Rough figures, taken from calculations and perturbed at random.

For the pairing energy (neutral pair from neutral constituents, energy released on pairing) of As on N's site next to In on Ga's site in wurtzite GaN (P63mc), approximate DFT-HSE06 yields about 0.28 eV.
When interstitial H next to interstitial O in bixbyite In2O3 (Ia-3) is treated with approximate DFT-HSE06, the pairing energy (neutral pair from neutral constituents, energy released on pairing) is 0.82 eV.
According to approximate DFT-HSE06, the pairing energy (neutral pair from neutral constituents, energy released on pairing) for the O_C–C_Si complex in beta-carborundum equals 1.8 eV.
Using approximate DFT-HSE06, we find that the pairing energy (neutral pair from neutral constituents, energy released on pairing) for the Hᵢ–N_O complex in rutile germanium(IV) oxide (P4₂/mnm) is 3.30 eV.
System: S on N's site next to S on N's site in BN (F-43m); functional: approximate DFT-HSE06; pairing energy (neutral pair from neutral constituents, energy released on pairing): about 0.28 eV.
When the Va_O–F_O complex in anatase titanium(IV) oxide (I4₁/amd) is treated with approximate DFT-HSE06, the pairing energy (neutral pair from neutral constituents, energy released on pairing) is 0.32 eV.
Using approximate DFT-HSE06, we find that the pairing energy (neutral pair from neutral constituents, energy released on pairing) for the Zn_Ga–Ga_Zn complex in indium gallium zinc oxide (P2/m, atomically ordered alloy) is about 2.81 eV.
